At the ML-DFT (PBEsol) level, trigonal Y8Si7B3 (P3m1, no. 156) shows a predicted band gap of 0.00 eV.
At the ML-DFT (PBEsol) level, tetragonal ZrSi4 (P4/mbm, no. 127) shows a predicted band gap of 0.00 eV.